ML-r²SCAN+rVV10 with HSE06 band edges predicts that Pm-3m RuAl(110) on P-3m1 SrZn2As2(10-11), fit 3 (remark: this method failed a lab check) has a Schottky barrier Φ_n of 0.50 eV.

ML-r²SCAN predicts that PbTh(PO₄)₂ (space group P-1) has a static k value of 20.5.